Surrogate-model predictions

orthorhombic Ru₂Si(100)/tetragonal Tb₂O₂Te(102) junction by ML-estimated r2SCAN+rVV10 (remark: this method failed a lab check: work of separation) -> W_sep 2.21 J m⁻²
tetragonal Hf₃Si₂(100)/trigonal La₂O₂Se(011̄1) junction by ML-estimated r2SCAN+rVV10 (remark: this method failed a lab check: work of separation) -> W_sep 1.47 J m⁻²
H-phase Ti₂AlN(0001)/orthorhombic perovskite NaMgF₃(001) junction by ML-estimated r2SCAN+rVV10 (remark: this method failed a lab check: work of separation) -> W_sep 1.11 J m⁻²
monoclinic NdS₂(010)/tetragonal Sr₃Ti₂O₇(001) junction by ML-estimated r2SCAN+rVV10 -> W_sep 0.78 J m⁻²
t-HfO₂(100)/scheelite-type CaWO₄(001) junction by ML-estimated r2SCAN+rVV10 -> W_sep 0.86 J m⁻²
tetragonal NbRu(101)/hexagonal WC(112̄0) junction by ML-estimated r2SCAN+rVV10 -> W_sep 5.01 J m⁻²
monoclinic Ta₂O₅(100)/TiO₂(101) [I4₁/amd] junction by ML-estimated r2SCAN+rVV10 -> W_sep 0.85 J m⁻²
cubic Li₂Te(110)/hexagonal LiO(101̄2) junction by ML-estimated r2SCAN+rVV10 -> W_sep 1.17 J m⁻²
hexagonal LaZn₅(0001)/tetragonal SrCu₂O₂(100) junction by ML-estimated r2SCAN+rVV10 (remark: this method failed a lab check: work of separation) -> W_sep 1.62 J m⁻²
tetragonal AlInP₂(100) [zincblende (110)]/rhombohedral KErS₂(101̄4) junction by ML-estimated r2SCAN+rVV10 -> W_sep 0.73 J m⁻²
rhombohedral MoB₂(101̄1)/cubic LaS(100) junction by ML-estimated r2SCAN+rVV10 -> W_sep 2.38 J m⁻²
Pm-3m TbMg(110) on P42/mnm IrO2(101) by ML-estimated r2SCAN+rVV10 -> W_sep 5.32 J m⁻²
I4/mmm Ba2HfS4(110) on Ibam Ba2ZnSb2(110) by ML-estimated r2SCAN+rVV10 -> W_sep 0.69 J m⁻²
cubic ScAl₃(111)/NiAs-type RhTe(101̄0) junction by ML-estimated r2SCAN+rVV10 -> W_sep 1.75 J m⁻²
Fd-3m LaRu2(110) on R-3m Bi(01-12) by ML-estimated r2SCAN+rVV10 -> W_sep 2.25 J m⁻²
B1 LaBi(100)/tetragonal Nb₄N₅(100) junction by ML-estimated r2SCAN+rVV10 -> W_sep 1.13 J m⁻²
monoclinic Cu₂GeSe₃(010)/tetragonal CuInS₂(110) junction by ML-estimated r2SCAN+rVV10 -> W_sep 1.19 J m⁻²
cubic Ca(100)/cubic LaMg₂(100) junction by ML-estimated r2SCAN+rVV10 -> W_sep 1.25 J m⁻²
P21/m TiS3(001) on P213 RuGe(100) by ML-estimated r2SCAN+rVV10 -> W_sep 1.18 J m⁻²
orthorhombic YSi(111)/MgCu2-type ZrW₂(110) junction by ML-estimated r2SCAN+rVV10 -> W_sep 3.18 J m⁻²
face-centered cubic Au(110)/cubic HoTl(100) junction by ML-estimated r2SCAN+rVV10 -> W_sep 3.52 J m⁻²
rhombohedral NaHoS₂(101̄4)/SiO₂(001) [P4₁2₁2] junction by ML-estimated r2SCAN+rVV10 -> W_sep 1.21 J m⁻²
α-Li₂O(111)/rhombohedral ZnSnF₆(011̄2) junction by ML-estimated r2SCAN+rVV10 -> W_sep 0.42 J m⁻²
Pnma IrGe(011) on Fm-3m Al(100) by ML-estimated r2SCAN+rVV10 -> W_sep 2.51 J m⁻²
tetragonal WB(001)/cubic InSb(100) junction by ML-estimated r2SCAN+rVV10 (remark: this method failed a lab check: work of separation) -> W_sep 1.57 J m⁻²
Pm-3m HoRh(110) on Pbcn FeAl3Si2(001) by ML-estimated r2SCAN+rVV10 -> W_sep 3.1 J m⁻²
tetragonal NbAs(001)/tetragonal LiOH(001) junction by ML-estimated r2SCAN+rVV10 (remark: this method failed a lab check: work of separation) -> W_sep 0.92 J m⁻²
Ibam SiS2(100) on Pnma LaFeO3(110) by ML-estimated r2SCAN+rVV10 -> W_sep 0.78 J m⁻²
R-3 ZnSnF6(01-12) on Pnnm FeSe2(010) by ML-estimated r2SCAN+rVV10 -> W_sep 0.56 J m⁻²
orthorhombic NiGe(001)/β-CdUO₄(010) junction by ML-estimated r2SCAN+rVV10 (remark: this method failed a lab check: work of separation) -> W_sep 0.88 J m⁻²
cubic Nb₃Al₂C(110)/cubic Y₂Ti₂O₇(110) junction by ML-estimated r2SCAN+rVV10 (remark: this method failed a lab check: work of separation) -> W_sep 1.79 J m⁻²
α-Li₃N(101̄0)/orthorhombic Gd₃NbO₇(010) junction by ML-estimated r2SCAN+rVV10 -> W_sep 1.44 J m⁻²